Surrogate-model predictions

[ML-r²SCAN+rVV10] YbIn(110) on a Ho(0001) substrate: separation work = 2.15 J/m²
[ML-r²SCAN+rVV10] Pb(001) coating on Li3PO4(110) (remark: this method failed a lab check: a work of adhesion's change between two substrates): ideal work of separation (W_sep) = 0.29 J/m²